compound, space group, method, shear modulus [GPa]
YLa3Ni4, R-3m, ML-r²SCAN, 19.4
RuRh9Pt2 intermetallic, "P4/mmm, #123", ML-r²SCAN, 156
barium cadmium germanide BaCd3Ge2, "C2/m, #12", ML-r²SCAN, 24.6
Y4PdSn3 intermetallic, "Pmm2, #25", ML-r²SCAN, 33.7
As3HfLu2, "P6_3/mmc, #194", ML-r²SCAN, 66
Ba6MnMo2O18Zn2Zr, "Immm, #71", ML-r2SCAN+U, 74
zirconium molybdenum tungsten nitride Zr2Mo3W3N12, "Cm, #8", ML-r²SCAN, 151
manganese scandium palladium selenide MnScPd4Se12, "I-4, #82", ML-r2SCAN+rVV10, 14.4
Y2Pd9Al intermetallic, "P4/mmm, #123", ML-r²SCAN, 52
La4Pd3In intermetallic, "Pmm2, #25", ML-r²SCAN, 15.3
Co14Mg3Si3YZr6, "P-3, #147", ML-r²SCAN, 77
plutonium gallium bismuth bromide PuGa9Bi15Br39, "Pmmm, #47", ML-r2SCAN+rVV10, 7.0
lanthanum iridium platinum phosphide LaIrPtP2, "P4/nmm, #129", ML-r²SCAN, 74
In7Mn5O23SrTi3, "R3m, #160", ML-r2SCAN+U, 61
Se2TeZn3, "P3m1, #156", ML-r²SCAN, 28.0
yttrium scandium arsenide Y2ScAs2, "P4/mbm, #127", ML-r²SCAN, 56